According to ML-r2SCAN with HSE06 band edges, a gold dopant on a silicon site in tetragonal zinc silicon arsenide (#122) (under the most favorable growth conditions for the defect) (remark: further charges may be stable) has a formation energy with Fermi level in mid gap of 1.47 eV.